Estimates, from a fitted model

Columns: ML-estimated C11 [GPa]; ML-estimated formation enthalpy [eV per atom]; ML-estimated Debye temperature [K]; ML-estimated shear modulus [GPa]
LiMgNi4 | 180, -0.15, 410, 56
In3AgHg5Te10 | 49, -0.27, 140, 14
VCoO4 | 240, -1.9, 520, 58
FGeH | 22, -1.1, 220, 9
Mg2SrY3 | 50, -0.09, 240, 19
Sb0.4P0.6 | 120, -0.03, 260, 26
CoZn | 190, -0.11, 400, 61
In0.74Ga0.26As | 90, -0.31, 260, 32
Ge2V | 260, -0.17, 490, 110
Ca3CoO12S4 | 77, -2.1, 380, 23
Al22Ce3 (I4_1/amd, #141) | 140, -0.28, 410, 48
Ni2Rh | 300, -0.01, 450, 90
F2 (P6_3/mmc, #194) | 6.7, -0.22, 160, 3.5
Pb0.95Ba0.05F2 | 90, -2.4, 210, 22
Li0.96Rb0.04F | 100, -3.2, 640, 43
Mg0.99Pb0.01 | 59, -0.01, 380, 18
Nb2O9Pb3Zn | 160, -2.1, 310, 49
GaNaSe2 | 58, -1.0, 210, 14
NdRu4As12 | 230, -0.49, 350, 73
Nd0.99Eu0.01 | 54, -0.04, 160, 16
Cr2Sn0.9Si0.1W | 270, 0.02, 390, 90
Ti0.9Ta0.1 | 150, -0.01, 300, 38
Nb0.29Mo0.71 | 400, -0.09, 410, 100
H2Mg0.99Mn0.01O2 | 160, -1.9, 580, 37
BTaZn | 380, -0.51, 480, 140
Nb0.15Mo0.85 | 420, -0.07, 430, 120
Cl3Co (P6_3/m, #176) | 39, -0.9, 220, 13
Co2MnNb | 240, -0.20, 380, 76
Re0.61Fe0.39 (P63/mmc) | 470, -0.01, 400, 140
Tm0.6Dy0.4 (P6_3/mmc, #194) | 80, -0.09, 190, 27
Bi0.2Sb0.8 | 90, -0.04, 180, 19
As3GaP2 | 100, -0.17, 300, 30